Read every value below as a machine-learned estimate of what the stated method would give, not as a calculation or measurement. Some random noise has been added.

Estimated relaxed work of adhesion for Ta(110) on N-ended Ta2N(-12-11) (ε-Fe2N structure) with S at 0.54 monolayer coverage between them (remark: not checked against measurements) (surrogate r2SCAN): 1.15 J/m².
According to surrogate r2SCAN, the work of adhesion (energy per area to part the interface into relaxed surfaces, leaving the impurity where the energy is lower) for CuZn(110) on K2NiF4-type Sr2TiO4(001) with 1.3e15 N atoms per square centimetre where the two meet (remark: not checked against measurements) equals 0.03 J/m2.
[surrogate r2SCAN+rVV10] The relaxed film-substrate work of separation for an overlayer of Ru(0001) on B-ended ZrB2(0001) (aluminium diboride structure) with O at a coverage of 0.54 ML at the buried interface (remark: this method has passed no lab check, and failed one on pairs that react) is about 1.09 J/m².
Using surrogate r2SCAN+rVV10, we find that the relaxed separation energy per unit area for the Au(001)-on-rhenium diboride-type ReB2(10-10) interface carrying C at a dose of 1.2e15 cm^-2 (remark: this method has passed no lab check, and failed one on pairs that react) is 1.28 J/m².
